Estimated by a model fitted to DFT

| Formula | Theory | Remark | Work of separation [J m-2] |
|---|---|---|---|
| Fm-3m MnSe(100) on P-4m2 InGaSb2(100) [zincblende (110)] | estimated r²SCAN+rVV10 | - | 0.49 |
| R-3m Bi(01-12) on I-42d AgInTe2(001) | estimated r²SCAN+rVV10 | this method failed a lab check: work of separation | 0.49 |
| P63/mmc BN(0001)/R-3 BiI3(0001) | estimated r²SCAN+rVV10 | - | 0.22 |
| Pna21 ZnGeN2(010)/Fm-3m KF(100) | estimated r²SCAN+rVV10 | - | 0.86 |
| Pm-3m TiTc(110)/Cmc21 K2Se3(100) | estimated r²SCAN+rVV10 | this method failed a lab check: work of separation | 2.42 |
| Im-3m Fe(111)/C2/m As2Te3(100) | estimated r²SCAN+rVV10 | this method failed a lab check: work of separation | 2.7 |
| R-3 MgPdF6(01-12)/R-3m MgB9N(0001) | estimated r²SCAN+rVV10 | - | 3.74 |
| R-3m Ti5Al2C3(0001)/Fd-3m SrPd2(110) | estimated r²SCAN+rVV10 | - | 3.39 |
| I-42d CuAlTe2(001)/P63/mmc BN(0001) | estimated r²SCAN+rVV10 | - | 0.22 |
| Fm-3m ErSb(100) on Im-3m Ir3Ge7(100) | estimated r²SCAN+rVV10 | - | 1.45 |
| Cmcm KCuO2(110) on P63/mmc YCuO2(11-20) | estimated r²SCAN+rVV10 | - | 1.13 |
| Pm-3m YbHg(110) on Fm-3m Mg2Si(110) | estimated r²SCAN+rVV10 | this method failed a lab check: work of separation | 1.63 |
| I4/mmm Ba2ZrS4(001)/Pm-3m Na3OCl(100) | estimated r²SCAN+rVV10 | - | 0.66 |
| Fd-3m TiW(110) [bcc (110)]/Im-3m Mo(110) | estimated r²SCAN+rVV10 | - | 6.53 |
| Pm-3m ErMg(110) on I4/mcm Ir3Si(101) | estimated r²SCAN+rVV10 | - | 4.28 |
| CoAl(110) on VC(110) (rock salt structure) | estimated r²SCAN+rVV10 | this method has passed no lab check, and failed one on pairs that react | 4.29 |
| Pnma Ni2Ge(100) on R-3m RbSmO2(10-14) | estimated r²SCAN+rVV10 | this method failed a lab check: work of separation | 1.25 |
| Pnma PtGe(011)/Cmcm YGe(111) | estimated r²SCAN+rVV10 | - | 1.86 |
| Fddd TiSi2(001)/Pbca PdSe2(001) | estimated r²SCAN+rVV10 | this method failed a lab check: work of separation | 1.56 |
| I4/mcm Ir3Si(101)/Cmcm ScSi(010) | estimated r²SCAN+rVV10 | - | 3.9 |
| Fm-3m Xe(110)/P21/c ZrO2(11-1) | estimated r²SCAN+rVV10 | - | 0.18 |
| Pnma Ni3B(010) on Fm-3m CaF2(111) | estimated r²SCAN+rVV10 | this method failed a lab check: work of separation | 0.87 |
| I-43d Y2C3(110)/P61 In2Se3(10-10) | estimated r²SCAN+rVV10 | this method failed a lab check: work of separation | 2.04 |
| C2/m CoGe(110)/Fm-3m ZrO2(110) | estimated r²SCAN+rVV10 | this method failed a lab check: work of separation | 1.33 |
| I4/mcm Hf2Ge(112)/Cmcm ScSi(010) | estimated r²SCAN+rVV10 | - | 2.4 |
| R-3m Sb2Te2Se(0001)/R-3m B(10-11) | estimated r²SCAN+rVV10 | - | 1.7 |
| P6/mmm TaB2(0001) on R3m Sb2TeSe2(0001) | estimated r²SCAN+rVV10 | this method failed a lab check: work of separation | 2.52 |
| Pm-3m RuAl(110)/Pbcn V2C(110) | estimated r²SCAN+rVV10 | - | 4.83 |
| Fm-3m Rb2Te(111)/R-3m Ba3V2O8(0001) | estimated r²SCAN+rVV10 | - | 0.71 |
| F-43m AlP(100) on Pnma TaVO5(100) | estimated r²SCAN+rVV10 | - | 1.28 |
| P-3m1 NiTe2(0001)/Pnnm CrB4(100) | estimated r²SCAN+rVV10 | - | 2.34 |
| P-3m1 SiTe2(10-10) on Pnma Ni2Si(001) | estimated r²SCAN+rVV10 | - | 1.85 |